A fitted model's guesses for materials that may not exist (not first-principles results).

[ML-hybrid DFT (HSE06)] Nb2O5 (C2/c): estimated band gap E_g = 4.07 eV
[ML-hybrid DFT (HSE06)] EuLuAlH3O3 (P-4): estimated band gap E_g = 2.38 eV
[ML-hybrid DFT (HSE06)] Sc2MgGeP4 (P21): estimated band gap E_g = 0.52 eV
[ML-DD-RSH-CAM with spin-orbit coupling] SrAgCuSiTe4 (I-4): estimated band gap E_g = 1.07 eV
[ML-DD-r2SCANH with spin-orbit coupling] Tl4BaSe7 (P2/m): estimated band gap E_g = 0.81 eV
[ML-hybrid DFT (HSE06)] AlHTe (Immm): estimated band gap E_g = 2.32 eV
[ML-hybrid DFT (HSE06)] RbScMo2O8 (P-3): estimated band gap E_g = 5.33 eV
[ML-GW (G0W0 from r2SCAN)] Ba2(C3Se3N3)(SeCN) (P-1): estimated band gap E_g = 5.82 eV